Surrogate-model predictions

- hexagonal MoTe₂(0001) covered by NbIr₃(111): estimated r²SCAN+rVV10 (remark: this method failed a lab check: work of separation) separation work 1.5 J/m^2
- K(110) on Ga2O3(11−20) (corundum structure): estimated r²SCAN+rVV10 (remark: this method failed a lab check: a work of adhesion's change between two substrates) ideal work of separation (W_sep) 1.1 J/m^2
- LaSb(100) covered by monoclinic MoO₂(010): estimated r²SCAN+rVV10 separation work 1.2 J/m^2
- Fm-3m ScN(100) on P-3m1 Nd2O3(0001): estimated r²SCAN+rVV10 separation work 1.3 J/m^2
- trigonal Pr₂O₃(0001) covered by Mo(111): estimated r²SCAN+rVV10 (remark: this method failed a lab check: work of separation) separation work 1.8 J/m^2
- LaRh(001) covered by ZrSi(010): estimated r²SCAN+rVV10 separation work 2.5 J/m^2
- Hf(0001) on top of Mo₂N(001): estimated r²SCAN+rVV10 (remark: this method has passed no lab check, and failed one on pairs that react) ideal work of separation (W_sep) 4.4 J/m^2
- P63/mmc La(0001) on P63/mmc Co(10-10): estimated r²SCAN+rVV10 separation work 3.5 J/m^2
- hexagonal MoS₂(0001) covered by LaZn(110): estimated r²SCAN+rVV10 (remark: this method failed a lab check: work of separation) separation work 1.1 J/m^2
- MgTe₂(100) covered by BaNiF₆(101̄0): estimated r²SCAN+rVV10 separation work 1 J/m^2
- Hf₃AlN(021) covered by Co₂AlSi₂(0001): estimated r²SCAN+rVV10 separation work 3.8 J/m^2
- BeO(101̄0) covered by Pd₄S(100): estimated r²SCAN+rVV10 (remark: this method failed a lab check: work of separation) separation work 1 J/m^2